SnB₅O₇F₃ (Cmc2₁)
functional: ML-DFT (r2SCAN)
static εr: 8.5

Mn3V4Bi2I4O13 (Pmma)
functional: ML-r2SCAN+U+rVV10 and HSE06
static εr: 16.0